Ba3 Hf2 Mg9 Y4 (C2/m) by ML-r2SCAN → interband contribution to ε2 at 1.25 eV 25
Ir1 La2 Ni7 Rh9 Sc2 (I4/mmm) by ML-r2SCAN → interband contribution to ε2 at 1.25 eV 42
Ca1 Ni1 Pt1 Si2 (I-4m2) by ML-r2SCAN → interband contribution to ε2 at 1.25 eV 19
Ir3ScRu4 (P1) by ML-r2SCAN → interband contribution to ε2 at 1.25 eV 67
La3 Ni2 Zn1 (P4/mmm) by ML-r2SCAN → interband contribution to ε2 at 1.25 eV 22
Al1 Sc2 Sn2 (I4/mmm) by ML-r2SCAN → interband contribution to ε2 at 1.25 eV 25
Ba1 Ga7 Si5 (Imm2) by ML-r2SCAN → interband contribution to ε2 at 1.25 eV 43
KMgPt2Zn (I-4m2) by ML-r2SCAN → interband contribution to ε2 at 1.25 eV 16
Ag4 Au2 Sc3 (P-62m) by ML-r2SCAN → interband contribution to ε2 at 1.25 eV 23
Ga1 La2 Pd3 Sb4 (P-4m2) by ML-r2SCAN → interband contribution to ε2 at 1.25 eV 23
Ba3 Ga2 In6 Pd4 Zn3 (Cmcm) by ML-r2SCAN → interband contribution to ε2 at 1.25 eV 31
Ag14 Al9 La7 Li3 (P-1) by ML-r2SCAN → interband contribution to ε2 at 1.25 eV 30
Ag2 Mo4 Sr3 Ti3 Zn2 (P6_3/mmc) by ML-r2SCAN → interband contribution to ε2 at 1.25 eV 31
Fe1 La1 Mn1 Ti1 (F-43m) by ML-r2SCAN → interband contribution to ε2 at 1.25 eV 29
MgCuInGa (Pmmm) by ML-r2SCAN → interband contribution to ε2 at 1.25 eV 36
Nb1 Ni15 S6 W2 (I4/mmm) by ML-r2SCAN → interband contribution to ε2 at 1.25 eV 28
ordered FeGe0.2Si0.8 (R-3m) by ML-r2SCAN → interband contribution to ε2 at 1.25 eV 16
As2 Ir1 Ti6 (P-62m) by ML-r2SCAN → interband contribution to ε2 at 1.25 eV 39
Lu3Ti15N4O8 (C2/m) by ML-r2SCAN → interband contribution to ε2 at 1.25 eV 25
La2Hf3ZnGe4 (P-4m2) by ML-r2SCAN → interband contribution to ε2 at 1.25 eV 21
C3 N1 Ta6 (R3) by ML-r2SCAN → interband contribution to ε2 at 1.25 eV 28
In1 Sc6 Zn1 (P4/mmm) by ML-r2SCAN → interband contribution to ε2 at 1.25 eV 31
Ba1 In4 Ir1 Pt2 (R-3m) by ML-r2SCAN → interband contribution to ε2 at 1.25 eV 22
Ni2 Rh2 Zn1 (C2/m) by ML-r2SCAN → interband contribution to ε2 at 1.25 eV 54
Ba1 Ca3 Mg8 Sn8 (I4/mmm) by ML-r2SCAN → interband contribution to ε2 at 1.25 eV 13
Co17 La1 Y1 (R3m) by ML-r2SCAN → interband contribution to ε2 at 1.25 eV 37
Al2 O3 Zr5 (R-3m) by ML-r2SCAN → interband contribution to ε2 at 1.25 eV 32
C1 Fe1 Mg1 Ni2 (P4/mmm) by ML-r2SCAN → interband contribution to ε2 at 1.25 eV 31
Ag4 La3 Rh7 (C2/m) by ML-r2SCAN → interband contribution to ε2 at 1.25 eV 38
Au8 Ca3 Ge3 (C2/m) by ML-r2SCAN → interband contribution to ε2 at 1.25 eV 32
Al3 Rh1 V2 Zr1 (P-62m) by ML-r2SCAN → interband contribution to ε2 at 1.25 eV 34
Ag1 Al1 Au1 Pd3 Zn4 (P4mm) by ML-r2SCAN+rVV10 → interband contribution to ε2 at 1.25 eV 13